Neural-network predictions (not calculations)

| Crystal | Space group | Case | Theory | Migration energy [eV] |
|---|---|---|---|---|
| MgP2Se6 | P-1 | Mg migration by the vacancy mechanism, charge: 2, path: the easiest | ML-r2SCAN on a learned potential's paths | 1.00 |
| tantalum | Im-3m, cubic | Ta_i diffusion, path: the easiest | ML-r2SCAN on a learned potential's paths | 0.09 |
| BaBi2As2S | Pmm2, orthorhombic | S_i diffusion, path: the easiest | ML-r2SCAN+rVV10 on a learned potential's paths | 0.48 |
| Rh2Ga | Pnma, orthorhombic | Rh vacancy hopping, path: the easiest | ML-r2SCAN on a learned potential's paths | 1.55 |
| Pr2Ti2O7 | Fd-3m | Pr migration by the vacancy mechanism, charge: 3, path: the easiest | ML-r2SCAN on a learned potential's paths | 2.43 |
| Ba3Si2Po6 | R-3c, rhombohedral | Si vacancy hopping, ion charge: 2, path: the easiest | ML-r2SCAN on a learned potential's paths | 1.06 |
| CaMgSn2P4 | P-1 | Ca migration by the interstitial mechanism, charge: 2, path: the easiest | ML-HSE06 on a learned potential's paths | 0.72 |
| BiInO3 | Pnma | Bi migration by the vacancy mechanism, charge: 3, path: the easiest | ML-HSE06 on a learned potential's paths | 2.88 |
| ordered Ba2.25Ca0.75SiO | R3, rhombohedral | Ca vacancy hopping, ion charge: 2, path: the easiest | ML-r2SCAN on a learned potential's paths | 1.16 |
| V2Ru5SiB2 | P4/mbm, tetragonal | B vacancy hopping, path: the easiest | ML-r2SCAN on a learned potential's paths | 2.94 |
| Sc4Ti5GeTe4 | P-4m2, tetragonal | Sc_i diffusion, path: the easiest | ML-r2SCAN+rVV10 on a learned potential's paths | 0.56 |
| Zr3Pd | P63/mmc, hexagonal | Zr vacancy hopping, path: the easiest | ML-r2SCAN on a learned potential's paths | 0.61 |